Rough figures, taken from calculations and perturbed at random

Within approximate hybrid DFT (HSE06), a complex of a H interstitial and Y at the Al position in sapphire (Al$_{2}$O$_{3}$) is found to have an E$_{bind}$ for E$_{F}$ at the VBM (isolated defects minus complex) of -0.3 eV.

Within approximate hybrid DFT (HSE06), Lu on Hf's site next to interstitial Li in monoclinic HfO2 (P21/c) (remark: some electrons of Lu_Hf–Li_i(-2) may be the host's own; some electrons of Li_i(-1) may be the host's own) is found to have an E$_{bind}$ for Lu$_\text{Hf}$′ + Li$_\text{i}$′ -> (Lu$_\text{Hf}$-Li$_\text{i}$)′′ (isolated defects minus complex) of 0.07 eV.

Within approximate hybrid DFT (HSE06), a complex of a vacancy on the C sublattice and vanadium at the Si position in 4H-SiC is found to have an E$_{bind}$ for vanadium$_\text{Si}^{×}$ + V$_\text{C}^{×}$ -> (vanadium$_\text{Si}$-V$_\text{C}$)$^{×}$ (isolated defects minus complex) of 1.83 eV.

Within approximate DFT (r2SCAN), B migration by the interstitial mechanism in Ga2O3 (C2/m) (β-phase, charge +3) is found to have a migration energy barrier along the [0 1 0] direction of 1.43 eV.